Task: estimate the ML-RPBE result for the (112) surface plane of lutetium iron germanide (Lu$_{3}$Fe$_{4}$Ge$_{4}$) (Immm, no. 71).
Answer: O adsorption energy (RPBE) -1.5 eV

Q: What does an ML model of the study of adsorption in HSE06 (starting from r2SCAN's structures) give for the (101) surface plane of Mn$_{5}$CP$_{2}$ (Pmna, no. 53)?
A: The S adsorption energy (HSE06) is -2.0 eV.

Q: What does ML-RPBE give for the (031) surface plane of La$_{2}$SnBi$_{2}$Ru$_{2}$O$_{12}$ (Ibam, no. 72)?
A: The RPBE-calculated adsorption energy E$_{ads}$ for CO is -1.2 eV.

Q: What does ML-RPBE give for the (112) surface plane of Y$_{2}$NiIr$_{2}$ intermetallic (Immm, no. 71)?
A: The O adsorption energy (RPBE) is -1.2 eV.

Task: estimate the ML-RPBE result for the (10$\bar{1}$0) surface plane of Ru$_{3}$Ti intermetallic (P6$_{3}$/mmc, no. 194).
Answer: N adsorption energy (RPBE) -1.1 eV

Q: What does ML-RPBE give for the (120) surface plane of tantalum selenide (Ta$_{2}$Se) (Pbcm, no. 57)?
A: The H adsorption energy (RPBE) is -0.4 eV.

Q: What does an ML model of the study of adsorption in HSE06+D4 (starting from r2SCAN+rVV10's structures) give for the (130) surface plane of niobium gallium phosphide (Nb$_{4}$GaP$_{2}$) (Cmcm, no. 63)?
A: The ΔE_S* (HSE06+D4) is -2.9 eV.

Task: estimate the ML model of the study of adsorption in HSE06+D4 (starting from r2SCAN's structures) result for the (10$\bar{1}$0) surface plane of Ti$_{3}$Rh$_{2}$Ga$_{3}$ intermetallic (P$\bar{6}$2m, no. 189).
Answer: E$_{ads}$ of CO (HSE06+D4) -2.3 eV

Q: What does ML-RPBE give for the (301) surface plane of Ni$_{4}$Au$_{5}$ intermetallic (I4/mmm, no. 139)?
A: The RPBE-calculated adsorption energy E$_{ads}$ for CO is -1.5 eV.

Task: estimate the ML-DFT (r2SCAN) result for the (001) surface of Ni9ZnAs2 (I4/mmm).
Answer: energy of sulfur adsorption with the regularized-restored SCAN (r²SCAN) functional -2.4 eV

Task: estimate the ML-DFT (r2SCAN) result for the (001) surface of Pd3Ce2S2 (C2/m).
Answer: energy of oxygen adsorption with the regularized-restored SCAN (r²SCAN) functional -1.1 eV

Q: What does an ML model of the study of adsorption in HSE06 (starting from r2SCAN's structures) give for the (11-21) surface of BaPtHg (P-62m)?
A: The F adsorption energy (HSE06) is -1.5 eV.

Q: What does an ML model of the study of adsorption in HSE06 (starting from r2SCAN+rVV10's structures) give for the (310) surface of Mn5FeCo2PtC2 (I4/m)?
A: The S adsorption energy (HSE06) is -2.2 eV.

Q: What does ML-RPBE give for the (10$\bar{1}$4) surface plane of HfVMo$_{2}$ intermetallic (R$\bar{3}$m, no. 166)?
A: The N adsorption energy (RPBE) is -2.5 eV.

Q: What does an ML model of the study of adsorption in HSE06+D4 (starting from r2SCAN's structures) give for the (310) surface plane of TmPdPt$_{2}$Au$_{2}$ intermetallic (P4/mmm, no. 123)?
A: The ΔE_H* (HSE06+D4) is -0.8 eV.

Task: estimate the ML model of the study of adsorption in HSE06 (starting from r2SCAN+rVV10's structures) result for the (110) surface plane of ZrAgPt$_{2}$ intermetallic (Fm$\bar{3}$m, no. 225).
Answer: C adsorption energy (HSE06) 2.8 eV

Q: What does ML-DFT (r2SCAN) give for the (101) surface plane of RuPdPt$_{6}$ intermetallic (C222, no. 21)?
A: The NH$_{3}$ adsorption energy using the regularized-restored SCAN (r²SCAN) functional is -1.4 eV.

Task: estimate the ML-DFT (r2SCAN) result for the (11$\bar{2}$0) surface plane of ordered MnFe$_{2}$Ge$_{0.5}$Si$_{0.5}$ (R$\bar{3}$m, no. 166).
Answer: HCOO adsorption energy using the regularized-restored SCAN (r²SCAN) functional -2.4 eV

Q: What does ML-RPBE give for the (100) surface plane of Rh$_{2}$Pt$_{6}$Cu intermetallic (C2/m, no. 12)?
A: The S adsorption energy (RPBE) is -1.5 eV.

Q: What does ML-DFT (r2SCAN) give for the (110) surface plane of Fe$_{2}$NbAl intermetallic (Fm$\bar{3}$m, no. 225)?
A: The energy of fluorine adsorption with the regularized-restored SCAN (r²SCAN) functional is -1.8 eV.

Q: What does ML-RPBE give for the (001) surface plane of indium molybdenum gold silicide (In$_{2}$MoAu$_{2}$Si$_{5}$) (Pmmn, no. 59)?
A: The RPBE-calculated adsorption energy E$_{ads}$ for CO is -0.2 eV.

Task: estimate the ML-RPBE result for the (110) surface plane of bismuth tungsten oxide (Bi$_{4}$W$_{6}$O$_{19}$) (I23, no. 197).
Answer: RPBE-calculated adsorption energy E$_{ads}$ for CH$_{3}$ 0.3 eV

Task: estimate the ML-RPBE result for the (11-20) surface of Ca2CoGa (R3m).
Answer: RPBE-calculated adsorption energy E$_{ads}$ for CH$_{3}$ 0.4 eV

Task: estimate the ML model of the study of adsorption in HSE06 (starting from r2SCAN's structures) result for the (001) surface of NbCuBe2 (Pmma).
Answer: NH$_{3}$ adsorption energy (HSE06) -1.2 eV